Surrogate-model predictions

β-Ga2O3, 1NN complex of Mg substituting for Ga with one N atom in an interstitial position by estimated HSE06 (remark: shallow levels aren't counted) -> +1/0 thermodynamic level below the CBM 2.3 eV
monoclinic HfO2, Li interstitial beside substitutional P on the Hf sublattice by estimated HSE06 (remark: shallow levels aren't counted) -> depth of the 0/-2 level below the CBM 1.09 eV
bixbyite In2O3, one Cl atom in place of a host O atom immediately neighbouring Mo occupying one In site by ML-estimated HSE06 (remark: shallow levels aren't counted) -> energy of the +3/+2 transition above the valence band top 1.8 eV
SiC, +1 state of diffusing In interstitials, 3C by surrogate r2SCAN -> migration enthalpy 2.04 eV
monoclinic ZrO2, vacancy on the O sublattice directly beside the Ni_i defect by ML-predicted HSE06 (remark: shallow levels aren't counted) -> transition level for +3/+2 relative to the VBM 2.33 eV
silicon, nearest-neighbour pair of an interstitial Li atom and the Ni interstitial by ML-predicted HSE06 -> pair binding energy (Li_i(+1) + Ni_i(0) → Li_i–Ni_i(+1)) 0.08 eV
wurtzite GaN, nearest-neighbor pair of substitutional B on the Ga sublattice and a B_Ga substitution by ML-HSE06 (remark: shallow levels aren't counted) -> transition level above valence band (+1/0) 0.6 eV
bixbyite Sc2O3, first-neighbour pair formed by a single B atom replacing Sc and substitutional Sn on the Sc site by ML-predicted HSE06 -> binding energy (positive if they attract) (B_Sc(-1) + Sn_Sc(-1) → B_Sc–Sn_Sc(-2)) 0.57 eV
zinc-blende GaAs, O_As-Zr_Ga complex by ML-predicted HSE06 -> binding energy (positive if they attract) (O_As(+1) + Zr_Ga(+1) → O_As–Zr_Ga(+2)) 0.12 eV
ZnTe, Ta_i^+2, zinc-blende by ML-estimated r2SCAN -> migration barrier 1.54 eV
B1 MgO, single Mg vacancy in the first coordination shell of one Lu atom in place of a host Mg atom by ML-HSE06 -> binding energy (positive if they attract) (Fermi level at mid-gap) 1.1 eV
NiSi, substitutional Pd on the Si sublattice diffusing with a Si vacancy, orthorhombic by estimated r2SCAN -> activation energy for migration 1.78 eV
Al2O3 (C2/m), interstitial Fe atoms with charge +2, θ-phase by surrogate HSE06 -> activation energy for migration 0.51 eV
alpha-Ge, single Ni interstitial directly beside the Te-on-Ge substitution by ML-estimated HSE06 -> Fermi-level-dependent binding energy at the valence band's top -0.08 eV
zinc-blende SiGe (F-43m, #216), complex of C substituting for Si and vanadium at an interstitial site, alloy in an ordered configuration by ML-estimated DFT-HSE06 -> E_bind for Fermi level in the middle of the gap (positive means attraction) 0.32 eV
rutile TiO2, vacancy of Ti next to interstitial Na by ML-estimated HSE06 -> defect-pair binding energy for v_Ti(-2) + Na_i(+1) → v_Ti–Na_i(-1) 0.86 eV